Estimates, from a fitted model

# ML-estimated E_g [eV]; ML-estimated volume per atom [Å³]; ML-estimated high-frequency permittivity; ML-estimated Debye temperature [K]
NdCr<sub>0.3</sub>Bi<sub>0.7</sub>O<sub>3</sub>: 2.1, 14.26, 5.2, 340
AgTiS<sub>2</sub>: 0.70, 18.05, 12.5, 270
Rb2BaS2 (space group Ibam): 3.6, 36.0, 3.50, 180
CsYZn<sub>0.7</sub>Cd<sub>0.3</sub>Se<sub>3</sub>: 2.4, 30.0, 5.1, 180
Cu<sub>4</sub>Bi<sub>2</sub>I<sub>3</sub>: 1.2, 27.3, 8.6, 140
SrLi<sub>2</sub>GeO<sub>4</sub>: 5.7, 11.79, 3.07, 490
SrGa<sub>2</sub>H<sub>8</sub>: 5.4, 13.47, 3.19, 280
Cs<sub>2</sub>ZnSn<sub>3</sub>S<sub>8</sub>: 2.8, 29.1, 4.51, 190
HfTe0.03Se1.97: 1.1, 25.0, 8.8, 190
In2Au3Se7I: 1.2, 26.8, 9.2, 150
potassium hexabromotitanate: 1.8, 31.2, 3.79, 150
NaCa<sub>4</sub>PIr<sub>2</sub>O<sub>11</sub>: 1.3, 12.15, 4.34, 400
NdBi<sub>2</sub>BrS<sub>4</sub> (space group P4/mmm, tetragonal): 1.3, 25.3, 9.3, 210
Ba<sub>2</sub>As<sub>2</sub>Ir<sub>2</sub>S<sub>9</sub>: 1.8, 24.0, 6.5, 220
RbLaSi<sub>0.1</sub>Ge<sub>0.9</sub>Te<sub>4</sub>: 1.3, 36.9, 7.0, 140
Zr<sub>3</sub>Zn<sub>2</sub>Cr<sub>4</sub>S<sub>14</sub>: 1.2, 19.49, 7.9, 340